Approximate values: calculated results with some random noise added.

For the trap level E_t − E_v (+/0) for the gallium-hydrogen pair (Ga_Sn–H_i) in rutile SnO2, the approximate DFT-HSE06 value is about 0.34 eV.
With the approximate DFT-HSE06 functional, the trap level E_t − E_v (2−/4−) for the carbon-magnesium pair (CO–MgHf) in HfZrO4 (#7, ordered alloy) works out to 3.88 eV.
The approximate DFT-r2SCAN number for the trap level E_t − E_v (0/−) of the aluminum-niobium pair (AlHf–NbHf) in m-HfO2 is about 3.8 eV.
Based on approximate PBE0, the trap level E_t − E_v (+/2−) for the nitrogen-vacancy pair (NO–VZn) in InGaZnO4 (#10, ordered alloy) (remark: the host may rearrange around N_O–v_Zn(+1); N_O–v_Zn can rearrange into a lower defect) is estimated at 2.6 eV.
At the approximate PBE0 level, the trap level E_t − E_v (4+/2+) for an oxygen divacancy (VO–VO) in quartz-type GeO2 (remark: v_O–v_O(+4) may not be converged; v_O–v_O(+2) may not be converged) is 2.43 eV.
